Estimated by a model fitted to DFT

Crystal  Symmetry  Case  Method  Remark  Result
polar orthorhombic HfO2  -  complex of the Lu-on-Hf substitution and one Be atom in an interstitial position at nearest-neighbour separation  ML-predicted HSE06  -  binding energy (attraction positive) for Lu_Hf(0) + Be_i(+2) → Lu_Hf–Be_i(+2) 0.24 eV
4H-SiC  P63mc  Ba at a Si site paired with a vacancy on the C site  surrogate HSE06  shallow levels aren't counted  transition level above valence band (+1/0) 0.92 eV